Estimates, from a fitted model

ML-estimated Vickers hardness H_V [GPa]
K2Yb0.2Bi0.8O4: 2.5
FeNiZnPd: 2.5
La2Gd6Au10O27: 6.9
Ti2CTe: 5.6
Re3Si6.54Ga0.46: 14
Ir0.05Rh0.95: 1.1
Ti0.64Nb0.36C: 32
La3Ni1.89Sn6.79As0.21: 3.3
lutetium hexaboride: 25
ZrPb2: 1.8
ZrCoWC3: 18
FeRhSiV: 8
CoFeNiSn: 3.1
YGa3Si: 3.8
In3Ta: 1.7
Pt0.89Re0.11 [P6_3/mmc]: 1.6
SrInAgS3: 1.8
HfTaMo: 5.1
MnNi3Ge0.57C0.43: 4.1
Sc0.58Ti0.42Al3: 2.8
EuGd0.94Yb0.06CuS3: 2.2
DyOs2Si1.8Ge0.2: 8
TbZnGe: 3.6
TbCu3P2: 3.6
Cu2Sn(AsSe3)2: 1.6
GaAs0.95Sb0.05: 6.5
SrLaCuS3 [Pnma]: 2.7
Nd3VO7: 7.9
ZrFe: 5.0
Ti1.02O1.2Cl0.8: 5.0
NbMn2In: 5.0
Pd4SnAl3: 3.7